Estimates, from a fitted model

Columns: ML-estimated band gap [electronvolts]; ML-estimated enthalpy of formation from the elements [eV/atom]; ML-estimated volume per atom [Å³]
Cs₃Sb₀.₄₁Bi₁.₅₉Cl₉ (No. 150) = 2.93 -1.61 34
CsO₂Y = 4.78 -2.98 18.4
Bi₄O₃S₃ = 1.23 -0.84 19.5
Ga₂Ge₀.₉₄Pb₀.₀₆Te = 0.84 -0.26 26
La₂SeTe₄Zn = 0.65 -1.37 29
Sr₀.₁₇Pb₀.₈₃S = 1.17 -0.82 26
Rb0.1Cs1.9HgSe2H4O2 = 2.32 -0.91 21
Ca2NbGaO6 = 3.88 -3.03 11.5
BaCd₂S₆ (No. 64) = 2.51 -0.90 24
CuAl₀.₆₆Ga₀.₃₄Te₂ = 1.65 -0.42 27
CaLu2MnO6 = 2.12 -3.23 11.6
Sb₂Te₂.₉Se₀.₁ = 0.30 -0.13 32
Na₂.₉₄K₀.₀₆Sb = 1.13 -0.52 30
PrMn0.05Zn0.95PO (R-3m) = 1.65 -2.04 17.8
Nb₂O₁₁Sr₂Te₂ = 3.65 -2.47 15.0
Cs₃Fe₂Hg₃I₁₅ = 2.22 -0.72 43
GaNaS₄Sr₂ = 3.53 -1.77 24
Al₁₂Cu₃O₂₆OsZn₃ = 2.43 -2.75 9.6
In₁.₃Cu₁.₀₂Se₁.₉₈ = 1.11 -0.48 24
Sr₂Ni₀.₁Zn₀.₉TeO₆ = 4.09 -2.34 12.5
Ag₂S₄W = 2.11 -0.35 24
In0.9Ga0.1ZnTeAs = 1.09 -0.42 28
Cu₀.₉Ag₀.₁Te₂I (No. 14) = 1.09 -0.16 31
Ca₃Cu₂Br₀.₇₂Cl₁.₂₈O₄ = 1.50 -2.26 15.1
BaS₃SbTl = 2.12 -1.05 29
Al₄C₄Ge = 2.25 -0.15 11.7
Ga₁.₅₆Cu₀.₄₄S₂.₆₅ = 2.48 -0.87 20
Hg0.95Be0.05Te (F-43m) = 0.19 -0.16 33
BaS₄Y₂ (No. 70) = 2.99 -2.45 26
BaBr₆Rb₄ (No. 167) = 6.29 -2.17 39
Ag₃LuTe₃ = 0.55 -0.59 26
MnS9 = 2.27 -0.23 24